Formula; Symmetry; Method; Θ_D from the first moment of the phonon DOS [K]
gadolinium orthoniobate; P2/c; ML-r2SCAN meta-GGA; 686
Pb2CuBS4; I-4; ML-r2SCAN+rVV10; 426
Ni3I4; C2/m; ML-r2SCAN meta-GGA; 215
YBiSe3; R3m; ML-r2SCAN+rVV10; 233
InGaHfF6; C2; ML-r2SCAN meta-GGA; 408
MgYAgTe3; P21/m; ML-r2SCAN+rVV10; 221
CaNb2O3(PO4)2; C2/c; ML-r2SCAN meta-GGA; 877
CsCrOsO6; P312; ML-r2SCAN meta-GGA; 709
K3Mg2Cl7; Cmcm; ML-r2SCAN+rVV10; 293
K2Bi2(SeO3)3Br2; Cm; ML-r2SCAN meta-GGA; 521
Ag2Au3Sc5O10; P312; ML-r2SCAN meta-GGA; 596
Sr2BiCu3O6; Pm; ML-r2SCAN meta-GGA; 516
LiSnP; P63mc; ML-r2SCAN+rVV10; 396
C4H14Cl2N2O10P2U2; P-1; ML-r2SCAN+rVV10; 1886
Sr2ZnZrTe5; Cmc21; ML-r2SCAN meta-GGA; 199
Sc4YN5; I4; ML-r2SCAN meta-GGA; 684